Surrogate-model predictions

Calculations on the complex formed by an As dopant on a Hf site and a W dopant on a Hf site in m-hafnia with ML-estimated HSE06 yield a binding energy of the complex (positive = bound) for Fermi level at the host's own trapped hole's level of 0.1 eV.
With surrogate r2SCAN, we obtain for interstitial vanadium diffusion in fluorite-type calcium fluoride (q = 0) a migration barrier of 1.38 eV.
Calculations on the complex formed by a Pd dopant on a Si site and a H interstitial defect in zinc-blende Si0.5Ge0.5 (chemically ordered alloy) with ML-predicted HSE06 (remark: shallow levels aren't counted) yield a (−/0) acceptor level above the valence band of 0.6 eV.
Calculations on the complex formed by an As dopant on an O site and a B dopant on an In site in IGZO (P2/m) (chemically ordered alloy) with surrogate HSE06 yield a binding energy of the complex (positive = bound) for (As_O–B_In)^{•••} from As_O^{•••} + B_In^{×} of 2.32 eV.